Estimates, from a fitted model

Columns: ML-estimated band gap E_g [eV]; ML-estimated high-frequency dielectric constant; ML-estimated coefficient of linear thermal expansion [10⁻⁶/K]; ML-estimated atomic volume Ω [Å³]; ML-estimated thermal conductivity [W/m·K]
BaFe3P3O13: 2.4, 3.5, 7.9, 12.8, 3.52
ordered YI₀.₅Br₀.₅O: 4.8, 4.1, 17.6, 22, 2.95
CeCu₂P₂S₇: 2.0, 5.9, 12.4, 21, 1.24
CeI₆Rb₃: 2.7, 2.9, 29.6, 49, 0.57
LiCdAs0.99Sb0.01: 0.60, 11, 17.7, 20, 3.90
ordered ZnSn₀.₅Si₀.₅N₂: 2.7, 5.1, 5.4, 11.8, 11.7
Cu₅.₇Ag₀.₃TaNbS₈: 2.5, 5.6, 10.7, 20, 2.55
Hf₀.₉₅Sn₀.₀₅Se₂: 1.2, 9, 12.5, 25, 4.49